Estimated by a model fitted to DFT

With ML-predicted r2SCAN+rVV10, we obtain for paraelectric BaAl2O4 (0001) on top of chalcopyrite CuInTe2 (001) an ideal work of separation (W_sep) of 0.47 J/m^2.

With ML-predicted r2SCAN+rVV10, we obtain for Au(111) on HfSi(210) (FeB structure) (remark: this method has passed no lab check, and failed one on pairs that react) a separation work of 2.65 J/m^2.

With ML-predicted r2SCAN+rVV10, we obtain for orthorhombic Mo2C (101) on top of bcc Nb (110) an ideal work of separation (W_sep) of 4.75 J/m^2.

Calculations on orthorhombic Nb2B3 (010) on top of cubic CoSi2 (110) with ML-predicted r2SCAN+rVV10 yield an ideal work of separation (W_sep) of 4.28 J/m^2.

Calculations on cubic YMg (100) on top of monoclinic TaTe2 (20-1) with ML-predicted r2SCAN+rVV10 yield an ideal work of separation (W_sep) of 1.86 J/m^2.

Calculations on Pd (111) on a Ca-terminated CaTiO3 (010) substrate with ML-predicted r2SCAN+rVV10 (remark: this method failed a lab check: a work of adhesion's change between two substrates) yield a separation work of 1.2 J/m^2.

Calculations on cubic CoSi (100) on top of cubic RbMnF3 (100) with ML-predicted r2SCAN+rVV10 (remark: this method failed a lab check: work of separation) yield an ideal work of separation (W_sep) of 1.17 J/m^2.

Calculations on cubic Nb3Pt (111) on top of cubic K2SnCl6 (111) with ML-predicted r2SCAN+rVV10 (remark: this method failed a lab check: work of separation) yield an ideal work of separation (W_sep) of 1.82 J/m^2.

With ML-predicted r2SCAN+rVV10, we obtain for hexagonal Tb (0001) on top of rhombohedral Sr2NI (0001) (remark: this method failed a lab check: work of separation) an ideal work of separation (W_sep) of 0.81 J/m^2.

With ML-predicted r2SCAN+rVV10, we obtain for Fm-3m LaS(100) on P-3m1 HfS2(0001) (remark: this method failed a lab check: work of separation) an ideal work of separation (W_sep) of 1.23 J/m^2.

Calculations on cubic ZrB12 (100) on top of cubic ScN (100) with ML-predicted r2SCAN+rVV10 (remark: this method failed a lab check: work of separation) yield an ideal work of separation (W_sep) of 3.02 J/m^2.

With ML-predicted r2SCAN+rVV10, we obtain for orthorhombic NbB (001) on top of SnSe (100) [Pnma] (remark: this method failed a lab check: work of separation) an ideal work of separation (W_sep) of 1.74 J/m^2.

With ML-predicted r2SCAN+rVV10, we obtain for cubic TiN (100) on top of defect chalcopyrite ZnAl2Te4 (100) (remark: this method failed a lab check: work of separation) an ideal work of separation (W_sep) of 0.41 J/m^2.

With ML-predicted r2SCAN+rVV10, we obtain for bcc V (110) on top of rhombohedral ZrCl2 (0001) (remark: this method failed a lab check: work of separation) an ideal work of separation (W_sep) of 0.33 J/m^2.

Calculations on InSe (0001) [P-6m2] on top of orthorhombic SrV2O6 (100) with ML-predicted r2SCAN+rVV10 yield an ideal work of separation (W_sep) of 0.19 J/m^2.

Calculations on cubic LuMg (110) on top of tetragonal Nb5Ge3 (101) with ML-predicted r2SCAN+rVV10 yield an ideal work of separation (W_sep) of 3.05 J/m^2.